Compound & Functional & Remark & Work of separation [J/m²] \\
\hline
I4/mcm Ni2B(110) on P-6m2 WC(10-10), fit 3 & ML-r²SCAN+rVV10 & this method failed a lab check & 4.68 \\